1. schafarzikite-type MgSb₂O₄, nickel substitutional on magnesium: ML-HSE06 hybrid DFT (remark: further charges may be stable) transition level ε(+/0) measured from the VBM 0.3 eV
2. Ga3AlP4 [P-43m]: ML-HSE06 with spin-orbit coupling where it matters, averaged at 300 K, over all directions avg. mh* at the HSE06 level 0.5 mₑ
3. Co1 Pd1 Si4 [R-3m]: ML-r2SCAN meta-GGA shear modulus 50 GPa
4. amorphous Al₂O₃ covered by OsRe, interfacial oxygen 4.5 nm⁻²: ML-r2SCAN meta-GGA (remark: a learned potential made the glass) unrelaxed W_sep 1.7 J/m2
5. Au4 Ca3 Cu2 Fe3 Ge3 [I4mm]: ML-r2SCAN meta-GGA predicted bandgap 0.0 eV
6. BaCl2 [P213]: ML-PBE0 (remark: without LO-TO splitting) highest optical phonon frequency at Γ 198 cm^-1
7. SrCa3Ga2I2O6 [F-43m]: ML-r²SCAN+U+rVV10 CBM effective mass 0.4 mₑ
8. Mg5O3 [R-3m]: ML-r2SCAN meta-GGA ωp 4.3 eV
9. Na2 S6 Si2 Zn1 [Cc], sodium diffusing interstitially, ion charge: 1, path: the easiest: ML-r²SCAN on a learned potential's paths migration energy ΔEm 0.3 eV
10. Au2 C8 Cr13 Ir3 [Pmm2]: ML-r2SCAN meta-GGA predicted bandgap 0.0 eV
11. F6 K3 Y1 [I4/mmm]: ML-r2SCAN meta-GGA CBM effective mass 0.6 mₑ
12. Ba1 Sn3 Te4 [C2]: ML-r²SCAN+rVV10 static dielectric constant 66
13. C₄H₈AgNO₄S₂ [P2₁/c], (001)-oriented surface: ML-r²SCAN+rVV10 specific surface energy 0.2 J/m2
14. Cu3 Mg18 Pd3 Sn3 Sr2 [I4₁md], (112)-oriented surface: ML-r2SCAN meta-GGA work function φ 3.4 eV
15. Ba3Nb2AgIr [I4/mmm], (213) surface: ML-r²SCAN+rVV10 work function φ 2.5 eV
16. As1 Cu1 Na1 O4 [P2₁/c]: ML-HSE06 hybrid DFT predicted bandgap 4.0 eV